Surrogate-model predictions

Compound, Case, Method, Remark, Result
4H-SiC, complex of the Ba-on-Si substitution and a single Al atom replacing Si at nearest-neighbour separation, ML-predicted HSE06, shallow levels aren't counted, (-1/-2) level measured from the valence band maximum 1.82 eV
wurtzite GaN, Be_Ga-Cu_Ga pair, surrogate HSE06, shallow levels aren't counted, ε(0/-1) referenced to the valence band edge 0.64 eV